Machine-learning estimates, not calculations

crystal, method, remark, result
Pm-3m HfRu(110) with a Cmcm CaAg(001) overlayer, ML-r2SCAN+rVV10, -, ideal work of separation (W_sep) 2.31 J m-2
P212121 KAs(001) with a Pnnm Pd2B(010) overlayer, ML-r2SCAN+rVV10, this method failed a lab check: work of separation, ideal work of separation (W_sep) 1.14 J m-2
Pnnm NiSb2(110) with a Pa-3 CuS2(110) overlayer, ML-r2SCAN+rVV10, -, ideal work of separation (W_sep) 1.28 J m-2
Fm-3m DyH2(110) with a R-3m SrSn2As2(0001) overlayer, ML-r2SCAN+rVV10, -, ideal work of separation (W_sep) 0.78 J m-2
R3m NiS(02-21) with a R-3m Pt2Te3(0001) overlayer, ML-r2SCAN+rVV10, -, ideal work of separation (W_sep) 0.63 J m-2
Fd-3m Ti2C(100) on Fmmm Cs2P3(111), ML-r2SCAN+rVV10, this method failed a lab check: work of separation, ideal work of separation (W_sep) 2.01 J m-2
Al3Sc(111)/BaO(110) (rock salt type), ML-r2SCAN+rVV10, this method failed a lab check: a work of adhesion's change between two substrates, separation work 1.32 J m-2
Fm-3m RbCl(100) on I4/mmm Ba2ZrO4(001), ML-r2SCAN+rVV10, -, ideal work of separation (W_sep) 0.34 J m-2